A fitted model's guesses for known or invented materials (not first-principles results)

Within ML-r²SCAN, monoclinic Ba₃Nb₅O₁₄N (space group Cm) is found to have an effective hole mass of 3.4 m₀.

rhombohedral LaAlZnRh₃ (space group R3) was studied in ML-r2SCAN, quasi-harmonic to first order, where its average linear CTE at 300 K (r2SCAN) equals 9.5 ×10⁻⁶ K⁻¹.